{"compound": "Ti3Ru6Au2", "space_group": "P-1", "method": "ML-r2SCAN+rVV10", "modulus of elasticity in shear [GPa]": 91}
{"compound": "SrRhAl4Ge2", "space_group": "P4/mmm", "method": "ML-DFT-r2SCAN", "modulus of elasticity in shear [GPa]": 51}
{"compound": "Sr9Y6FeSi10", "space_group": "Fmm2", "method": "ML-DFT-r2SCAN", "modulus of elasticity in shear [GPa]": 32.2}
{"compound": "KCdInSb2", "space_group": "Pnma", "method": "ML-r2SCAN+rVV10", "modulus of elasticity in shear [GPa]": 16.3}